Surrogate-model predictions for possibly hypothetical materials (not calculations)

Compound, Symmetry, Method, Predicted energy gap [eV]
Ga₄In₈La₅Mg, "P4/mnc, #128", ML-DFT (r2SCAN), 0.0
Ba₄K₂PtSi₂₉Zn₄, "I-4, #82", ML-DFT (r2SCAN), 0.1
BLi₂LuS₄, "I-4, #82", ML-DFT (r2SCAN), 2.8
CaMgGa3Si2Ag, I4/mcm, ML-DFT (r2SCAN), 0.0